Surrogate-model predictions

According to estimated r²SCAN+rVV10, TiW(110) (Fd-3m) [bcc (110)] on a Pt2Ge(10-10) (P-62m) substrate has a work of separation of 4.79 J/m².

According to estimated r²SCAN+rVV10, Fd-3m YIr2(110) on P-3m1 Mg3Nb6O11(11-20) (remark: this method failed a lab check: work of separation) has a work of separation of 2.26 J/m².

According to estimated r²SCAN+rVV10, Ca(001) on C-ended Ti3AlC(111) (antiperovskite structure) (remark: this method has passed no lab check, and failed one on pairs that react) has a work of separation of 2.32 J/m².

At the estimated r²SCAN+rVV10 level, Cu(100) (Fm-3m) on a Re(10-10) (P63/mmc) substrate shows a work of separation of 3.97 J/m².